Estimates for ideal, clean interfaces

Ti₃AlC(100) on top of TaB(001) by surrogate r2SCAN+rVV10 → W_sep 4.4 J/m²
Ta₂Si(211) on top of hexagonal Co(0001) by surrogate r2SCAN+rVV10 → W_sep 4.5 J/m²
Pm-3n Mo3Ga(110) on P4/mmm FePt(101) by surrogate r2SCAN+rVV10 → W_sep 4.2 J/m²
TiRe(100) on top of LaGa₂(10-11) by surrogate r2SCAN+rVV10 → W_sep 3.5 J/m²
film of CoAl(110) on BaF₂(110) by surrogate r2SCAN+rVV10 (remark: this method failed a lab check: a work of adhesion's change between two substrates) → W_sep 0.5 J/m²
Sb(0001) on top of PtSe₂(0001) by surrogate r2SCAN+rVV10 → W_sep 0.3 J/m²
film of Fe(110) on corundum-type In₂O₃(01−12) by surrogate r2SCAN+rVV10 (remark: this method failed a lab check: a work of adhesion's change between two substrates) → W_sep 2.5 J/m²
film of Sr(001) on ZnO(11−20) by surrogate r2SCAN+rVV10 (remark: this method failed a lab check: a work of adhesion's change between two substrates) → W_sep 1.5 J/m²